| crystal | symmetry | functional | interband contribution to ε_2 at 0.5 eV |
|---|---|---|---|
| Fe2AgGa | I4/mmm | ML-r²SCAN | 40.0 |
| AgScZnGa | F-43m | ML-r²SCAN | 4.51 |
| Y8Ge3AsTe4 | R-3m | ML-r²SCAN+rVV10 | 0.48 |
| ScGeTa | Pnma | ML-r²SCAN | 40.0 |
| Ti3NbGe2 | Amm2 | ML-r²SCAN | 56 |
| Ag5ZnP | P4/mmm | ML-r²SCAN | 56 |
| Y3CSi | Cmmm | ML-r²SCAN | 16.5 |
| Rh2CrGe | P1 | ML-r²SCAN | 47 |
| Zr2Sc2Ti2Cu3Pd3 | P1 | ML-r²SCAN | 77 |
| MgMnAl9 | P63/mmc | ML-r²SCAN | 115 |
| Cr4Zn4Al | I4/mmm | ML-r²SCAN | 30.8 |
| Sn2Mg3In3 | Fd-3m | ML-r²SCAN | 181 |
| MgAu3 | I4/mmm | ML-r²SCAN | 66 |
| La2ScZrIr2 | P2_1/m | ML-r²SCAN | 62 |
| Ti3Al5Cu3Pt | P-6m2 | ML-r²SCAN | 50 |
| Sc8SeCu2 | C2/m | ML-r²SCAN | 53 |
| Cr2Ge5Pt5 | R3m | ML-r²SCAN | 63 |
| Zr3MgAgHf2Al2 | Amm2 | ML-r²SCAN | 59 |
| BaSc2Ge2O | P4/mmm | ML-r²SCAN | 16.7 |
| BaBe7AsAu | I4mm | ML-r²SCAN | 31.4 |
| Au2Cu5Si | Cmcm | ML-r²SCAN | 99 |
| Mn3SbTe3 | P63/m | ML-r²SCAN+rVV10 | 28.8 |
| ScHfZrAl | Pmmm | ML-r²SCAN | 69 |
| Y3Rh2Al4 | C2/m | ML-r²SCAN | 68 |
| CrZn2Ir | P4/mmm | ML-r²SCAN | 24.4 |
| Sc6Zr2S9 | P-31m | ML-r²SCAN+rVV10 | 56 |
| Cs3In12WAu8 | Fmmm | ML-r²SCAN | 59 |
| Cu4VPd5 | P4/mmm | ML-r²SCAN | 93 |
| Ca2Cu7Au | P-4m2 | ML-r²SCAN | 96 |
| HfGa2 | P6/mmm | ML-r²SCAN | 57 |
| Zr2GaN | R-3m | ML-r²SCAN | 27.6 |
| LaZn3 | Pnma | ML-r²SCAN | 73 |